Output of a DFT surrogate for materials that may not exist (not calculations):

We ran ML-r²SCAN on a neutral N vacancy in Sc3AlBrN3 (P4mm) (N-rich) and found that its ΔEf is 4.10 eV.
We ran ML-r²SCAN on a neutral Ga vacancy in Y5Ga3 (C2/m) (Ga-rich) and found that its ΔEf is 2.17 eV.
We ran ML-r²SCAN on a neutral N vacancy in Zr4TaN5 (I4/mmm) (N-rich) and found that its ΔEf is 1.73 eV.
When a neutral Sr vacancy in Sr2IrIn6 (P-3m1) (Sr-rich) is calculated with ML-r²SCAN, the ΔEf is 2.50 eV.